# Estimates from a network trained on simulations for known or invented materials (not simulated directly)

[ML-r2SCAN] Hf9N10 in P2/m: Poisson ratio = 0.231